* tetragonal Ta2Ga6Pt9 in I4/mmm: ML-DFT (r2SCAN) states at the Fermi level 0.341 per eV per atom
* monoclinic Sr2Cu2Ge in C2/c: ML-DFT (r2SCAN) states at the Fermi level 0.174 per eV per atom
* cubic BaMgZn4 in F-43m: ML-DFT (r2SCAN) states at the Fermi level 0.405 per eV per atom
* orthorhombic Hf2ZrPdPt2Rh6 in Pmmn: ML-DFT (r2SCAN) states at the Fermi level 0.73 per eV per atom
* tetragonal Ag12IrCu3 in P4/mmm: ML-DFT (r2SCAN) states at the Fermi level 0.309 per eV per atom
* rhombohedral Cu3ZnGa3 in R3m: ML-DFT (r2SCAN) states at the Fermi level 0.261 per eV per atom
* cubic Mg2Zr2Ni11N3 in Im-3m: ML-DFT (r2SCAN) states at the Fermi level 0.544 per eV per atom
* orthorhombic Sc4Co8CuSn7 in Pmmm: ML-DFT (r2SCAN) states at the Fermi level 0.521 per eV per atom
* monoclinic Ta3CTe3 in P2_1/m: ML-DFT (r2SCAN) states at the Fermi level 0.335 per eV per atom
* Rh3Ni2Au3 in C2/m: ML-DFT (r2SCAN) states at the Fermi level 0.90 per eV per atom
* rhombohedral Ba3Mg3Al4Ga5Ni3 in R3m: ML-DFT (r2SCAN) states at the Fermi level 0.385 per eV per atom
* triclinic ScCu2In in P1: ML-DFT (r2SCAN) states at the Fermi level 0.395 per eV per atom
* tetragonal ScVGe in P4/nmm: ML-DFT (r2SCAN) states at the Fermi level 0.508 per eV per atom
* orthorhombic Rh5Cu2Sb in Pbam: ML-DFT (r2SCAN) states at the Fermi level 0.92 per eV per atom
* monoclinic Mn5Zn2 in C2/m: ML-DFT (r2SCAN) states at the Fermi level 0.565 per eV per atom
* trigonal Y3ScC2Te2 in P3m1: ML-DFT (r2SCAN) states at the Fermi level 0.137 per eV per atom
* Ca4Pt3 in C2/m: ML-DFT (r2SCAN) states at the Fermi level 0.361 per eV per atom
* tetragonal Ti2Ni9Pt in P4/mmm: ML-DFT (r2SCAN) states at the Fermi level 0.80 per eV per atom
* tetragonal Ca7TmIn7Si2Ir7Pt10 in P4mm: ML-DFT (r2SCAN) states at the Fermi level 0.333 per eV per atom
* tetragonal Y2RuRh in P4/mmm: ML-DFT (r2SCAN) states at the Fermi level 0.449 per eV per atom
* WCo22 in Fd-3m: ML-DFT (r2SCAN) states at the Fermi level 0.82 per eV per atom
* monoclinic CoOs2Rh in P2_1/c: ML-DFT (r2SCAN) states at the Fermi level 0.82 per eV per atom
* Sc2TlAgAu in P-1: ML-DFT (r2SCAN) states at the Fermi level 0.538 per eV per atom
* orthorhombic Nb3Be2B2 in Immm: ML-DFT (r2SCAN) states at the Fermi level 0.274 per eV per atom
* rhombohedral Hf4Mg4Zn3Fe3 in R3m: ML-DFT (r2SCAN) states at the Fermi level 0.512 per eV per atom
* monoclinic Mg3Rh2Al7 in C2/c: ML-DFT (r2SCAN) states at the Fermi level 0.317 per eV per atom
* tetragonal Mn2Pt3Ir in P4/mmm: ML-DFT (r2SCAN) states at the Fermi level 0.646 per eV per atom
* trigonal CuNb2Te4S2 in P3: ML-r2SCAN+rVV10 states at the Fermi level 0.463 per eV per atom
* orthorhombic LaAuRuO4 in Pbcm: ML-DFT (r2SCAN) states at the Fermi level 0.128 per eV per atom
* AlB7Mo3Ru in Pbam: ML-DFT (r2SCAN) states at the Fermi level 0.263 per eV per atom
* orthorhombic BaMg14Sn in Amm2: ML-DFT (r2SCAN) states at the Fermi level 0.412 per eV per atom
* tetragonal CaCu2SbAs in P4/nmm: ML-DFT (r2SCAN) states at the Fermi level 0.295 per eV per atom